Throughout this document, values are a machine-learned model's estimates of what the named functional would produce, not calculations or measurements. Some random noise has been added.

System: Al on Ge's site next to interstitial W in diamond-cubic Ge (Fd-3m); functional: surrogate hybrid DFT (HSE06); binding energy (positive if they attract) (between neutral defects): 1.3 eV.
The short answer is that the surrogate r²SCAN+rVV10 separation energy per unit area (after relaxation, impurity kept on the side that minimizes the energy) for a film of Fe(110) on Hf-terminated orthorhombic perovskite-type SrHfO3(010) with an amount of S equivalent to 0.38 ML at the interface (remark: this method failed a lab check: a work of adhesion's change between two substrates) is 0.6 J/m^2.
At the surrogate r²SCAN+rVV10 level, the work of separation after relaxation for the interface between Al3Sc(111) and anti-CdI2-type Ta2C(0001) containing an amount of C equivalent to 0.19 ML (remark: this method has passed no lab check, and failed one on pairs that react) is about 3.9 J/m^2.
Within surrogate hybrid DFT (HSE06), the pair binding energy (positive = bound) for neutral defects for the vacancy-bismuth pair (v_S–Bi_S) in cubic ZnS comes to 2.35 eV.
Within surrogate DFT (r2SCAN), the solute segregation energy (energy with the dopant at its preferred interface site less that with it in the semiconductor) for an interface between Cu (fcc) and Si(111) containing the Na interstitial (remark: an idealized interface) comes to about -0.1 eV.
The surrogate r²SCAN+rVV10 number for the relaxed work of adhesion of rock salt-type KCl(110) coated with Cr(110), with C at 10.0 atoms per nm² at the boundary (remark: this method failed a lab check: a work of adhesion's change between two substrates) is 0.71 J/m^2.
Based on surrogate DFT (r2SCAN), the relaxed separation work (lower of the values for leaving the impurity on the film or on the substrate) for TaN(10-11) (ε-TaN type) covered first with an amount of N equivalent to 0.58 ML and then with Y(0001) (remark: not checked against measurements) is estimated at 2.36 J/m^2.
With surrogate DFT (r2SCAN), the segregation energy per dopant atom for one Mg atom in place of a host Si atom at the interface that Si(110) forms with PdGa5 (remark: an idealized interface) is -2.6 eV.
Modelling a defect pair of an Ag-on-Cu substitution and the O self-interstitial (Ag_{Cu}–O_{i}) in cuprite (dicopper oxide) with surrogate hybrid DFT (HSE06), one finds that the binding energy (positive if they attract) (between neutral defects) is about -0.2 eV.
At the surrogate DFT (r2SCAN) level, the work of separation for the Sn(100)/ζ-Fe2N-type W2C(111) stack with 10.2 atoms of F per square nanometre between the layers (remark: not checked against measurements) is 0.28 J/m^2.
For a system consisting of anti-CdI2-type Nb2C(0001) coated with W(110), with F at a coverage of 1/3 ML at the boundary (remark: this method has passed no lab check, and failed one on pairs that react), the surrogate r²SCAN+rVV10 work of separation (relaxed separated slabs minus the joined interface, per unit area, with the impurity on its preferred side) is 2.6 J/m^2.
Using surrogate hybrid DFT (HSE06), we find that the binding energy (positive if they attract) (between neutral defects) for the silver–aluminum complex (Ag$_\text{Si}$–Al$_\text{i}$) in elemental silicon-I is 2.3 eV.
Our surrogate DFT (r2SCAN) estimate of the bulk-to-interface segregation energy for Zn occupying one Si site at the interface of amorphous SnO2 on Si(001) (remark: an idealized interface; a learned potential made the glass) is -1.46 eV.
We report the surrogate DFT (r2SCAN) bulk-to-interface transfer energy (dopant energy at the best interface site minus that in the semiconductor) for an interstitial vanadium atom at the junction of V2C (relaxed from COD 1533881) and Si(001) (remark: an idealized interface) as -2.3 eV.
System: an interstitial O atom placed at the IrSi-on-Si(110) interface (remark: an idealized interface); functional: surrogate DFT (r2SCAN); segregation energy (dopant energy at the best interface site minus that inside the semiconductor): -0.5 eV.
For the Mo(110)/Ru-terminated caesium chloride-type RuSi(111) boundary decorated with H impurities at 5.1e14 cm⁻² (remark: not checked against measurements), surrogate DFT (r2SCAN) gives the relaxed work of separation (impurity left on the energetically preferred surface) as 3.1 J/m^2.
At the surrogate DFT (r2SCAN) level, the best-site segregation energy (interface minus semiconductor interior) for amorphous Al0.8Y0.2O1.5 on Ge(001) with a single F interstitial at the interface (remark: an idealized interface; a learned potential made the glass) is -1.7 eV.
